Learned estimates of DFT results for materials that may not exist:

Q: What does ML-r2SCAN+rVV10 give for the (1 1 0) surface plane of beryllium selenide (BeSe) (F-43m)?
A: The VBM depth below vacuum is 6.28 eV.

Q: What does ML-r2SCAN give for a neutral O vacancy in LaYO3 (Pnma) (O-rich)?
A: The energy of formation is 6.99 eV.

Q: What does ML-PBEsol give for NpRh2Ge2 (I4/mmm)?
A: The room-temperature resistivity is 39.6 μΩ·cm.

Q: What does ML-r2SCAN+rVV10 give for P21/m HfTe3(001) on P4/nmm CaHI(001) (remark: this method failed a lab check)?
A: The interfacial work of separation is 0.21 J/m^2.

Task: estimate the ML-r2SCAN+rVV10 result for Fm-3m PrH2(110) on R3m GeTe(11-20) (remark: this method failed a lab check).
Answer: interfacial work of separation 1.51 J/m^2

Q: What does ML-HSE06 give for N on O's site in SiO2 (C2221) (remark: further charges may be stable)?
A: The transition level ε(0/-1) measured from the VBM is 3.69 eV.

Task: estimate the ML-r2SCAN result for Ba3MgSi5O14(03-32) (P321).
Answer: VBM depth below vacuum 5.94 eV

Task: estimate the ML-r2SCAN+rVV10 with HSE06 band edges result for a film of NiAl(110) on LaScO3(001) (orthorhombic perovskite structure).
Answer: n-type Schottky barrier height 2.23 eV

Q: What does ML-r2SCAN give for Sr3LaTi4N8 (Cmm2)?
A: The modulus of rigidity is 55 GPa.

Q: What does ML-r2SCANh give for RaCu2O4 (I41/a)?
A: The E_form is -1.30 eV per atom.

Task: estimate the ML-r2SCAN result for non-crystalline Sr0.79Hf0.21O1.21 (remark: a learned potential made the glass).
Answer: static dielectric constant ε0 14.3

Q: What does ML-r2SCAN+rVV10 give for amorphous Hf62Si27Ta11 oxide (remark: a learned potential made the glass)?
A: The dens. is 7.21 g/cm³.